{"compound": "melt-quenched amorphous Fe0.58Mo0.17B0.16Cu0.09", "method": "ML-r²SCAN", "remark": "a learned potential made the glass", "mass per unit volume [g/cm3]": 8.06}
{"compound": "tetragonal Ca2LaAl", "space_group": "P4mm, No. 99", "system": "neutral V_Al, aluminum-rich environment", "method": "ML-r²SCAN", "E_f [eV]": 1.34}
{"compound": "tetragonal La3Si2P4Ir3Pd3", "space_group": "P4/nmm, No. 129", "method": "ML-r²SCAN", "ħω_p [eV]": 3.31}
{"compound": "orthorhombic Nb3Ge2N3", "space_group": "Pnnm, No. 58", "system": "(101)-oriented surface", "method": "ML-r²SCAN", "E_vac − EF [eV]": 4.08}
{"compound": "amorphous Bi97Zr3 oxide", "method": "ML-r2SCAN+rVV10", "remark": "a learned potential made the glass", "Young's modulus of elasticity [GPa]": 40.9}
{"compound": "glassy Sb0.71Si0.29", "method": "ML-HSE06", "remark": "a learned potential made the glass", "predicted band gap excluding tail states [eV]": 1.36}
{"compound": "bilayer TiTeS", "method": "ML-r2SCAN+rVV10", "remark": "this method failed a lab check", "interlayer separation energy [J/m²]": 0.319}
{"compound": "rhombohedral LaAlO3(0001) with a CoPt(101) overlayer, lattice match 3", "method": "ML-r2SCAN+rVV10", "remark": "this method failed a lab check", "work of interfacial separation [J/m²]": 1.22}
{"compound": "Ag2CoAlF7", "space_group": "P-1", "method": "ML-r2SCAN+U", "E_f [eV atom⁻¹]": -2.52}
{"compound": "rhombohedral La10Sc3Ti12Rh5", "space_group": "R3, No. 146", "method": "ML-r²SCAN", "ħω_p [eV]": 1.53}
{"compound": "tetragonal ScVO4", "space_group": "I4_1/amd, No. 141", "system": "vanadium-on-scandium antisite", "method": "ML-HSE06", "remark": "further charges may be stable", "(+/0) defect level above the top of the valence band [eV]": 1.92}
{"compound": "tetragonal MgLa2Ti", "space_group": "P4/mmm, No. 123", "method": "ML-r²SCAN", "incompressibility [GPa]": 36.3}